# Surrogate-model predictions for materials that may not exist (not simulated directly)

Crystal, Symmetry, Method, Result
Sc2Pd6Ga, R-3m, "ML-r2SCAN, quasi-harmonic to first order", r2SCAN-calculated average linear thermal expansivity at T = 300 K 12.5 ppm/K
RuIr3Be16Al4, "P3m1, #156", "ML-r2SCAN, quasi-harmonic to first order", r2SCAN-calculated average linear thermal expansivity at T = 300 K 8.1 ppm/K
Zr3Pd7, C2/m, "ML-r2SCAN, quasi-harmonic to first order", r2SCAN-calculated average linear thermal expansivity at T = 300 K 10.6 ppm/K
CoVO4, "C2/m, #12", ML-r2SCAN+U, average linear thermal expansivity at T = 300 K 5.0 ppm/K
epsilon-Ni3N, -, "ML-r2SCAN, quasi-harmonic to first order", r2SCAN-calculated average linear thermal expansivity at T = 300 K 9.7 ppm/K
TaNbV26Fe6Mo6, "Amm2, #38", ML-r2SCAN, average linear thermal expansivity at T = 300 K 7.1 ppm/K
BaMg2Si2O7, "Cmcm, #63", "ML-r2SCAN, quasi-harmonic to first order", r2SCAN-calculated average linear thermal expansivity at T = 300 K 6.1 ppm/K
Ag2MgGeSe4, Pmn21, "ML-r2SCAN+rVV10, quasi-harmonic to first order", r2SCAN-calculated average linear thermal expansivity at T = 300 K 6.2 ppm/K